A fitted model's guesses for materials that may not exist (not simulated directly)

The (131) surface plane of Ir2Mo4Ta5 (Cmmm, No. 65) was studied in ML-r2SCAN meta-GGA, where its surface energy equals 2.92 J/m2.